{"formula": "a-Al2O3/TaW interface, interfacial oxygen 7 nm⁻²", "xc": "ML-r2SCAN meta-GGA", "remark": "a learned potential made the glass", "ideal work of separation with unrelaxed surfaces [J m⁻²]": 1.99}
{"formula": "NASICON-type NaHf2As3O12", "case": "C atom occupying an As lattice site (C(As))", "xc": "ML-r²SCAN with HSE06 band edges", "remark": "further charges may be stable", "E(-/0) - E_VBM [eV]": 1.98}